Estimates, from a fitted model

# ML-estimated band gap [eV]; ML-estimated melting point [K]; ML-estimated bulk modulus [GPa]; ML-estimated Debye characteristic temperature [K]
TiH$_5$C$_5$Br$_{0.03}$Cl$_{2.97}$: 2.7 461 8.8 220
CuCd1.7Hg0.3GaSe4: 1.2 1241 56 210
Li$_4$Co$_5$Cl$_{14}$: 3.7 702 23.0 230
Ni$_2$Cu$_3$I$_2$O$_4$: 1.4 1164 61 230
Ba$_{10}$Si$_{16}$(Ga$_2$O$_{17}$)$_3$: 6.0 1754 81 440
LiIn(ClO$_3$)$_4$: 6.2 489 18.3 250
Cs$_{0.5}$Rb$_{0.5}$GaS$_2$: 3.8 1175 26.0 200
Pb$_{0.6}$Ba$_{0.4}$Te$_{0.5}$Se$_{0.35}$S$_{0.15}$: 1.0 1261 35.0 160
LiZn$_4$P$_3$: 1.6 1361 66 390
Ba$_3$Bi$_6$SnSe$_{13}$: 0.57 1158 37.0 170
MnAsSe3: 1.6 912 32.6 190
RbHoCdTe$_3$: 1.8 1312 21.2 140
MnN$_6$S$_4$: 2.8 509 16.2 240
Yb(InS$_2$)$_2$: 1.4 1400 65 230
Mg2Ge0.15Si0.85: 0.78 1329 55 560
Pr3SbO7: 4.3 2213 142 430